# Estimates from a network trained on simulations for real and hypothetical materials

At the ML-r2SCAN+rVV10 level, PF (P31) shows a bulk modulus B_0 of 12.6 GPa.
According to ML-r²SCAN, CCuN₈PtSr₂Y₁₀ (Cmmm, No. 65) has a bulk modulus B_0 of 119 GPa.
According to ML-r2SCAN+rVV10, AgSe₃SrY (Cmcm, No. 63) has a bulk modulus B_0 of 51.3 GPa.
At the ML-r2SCAN+rVV10 level, FrI₃Sn (Pm3̄m, No. 221) shows a bulk modulus B_0 of 20.8 GPa.